Machine-learning estimates, not calculations

## 4H-SiC, one B atom in place of a host Si atom and the Mg-on-Si substitution side by side
estimated HSE06 results
binding energy (positive if they attract) (between neutral defects): 0.89 eV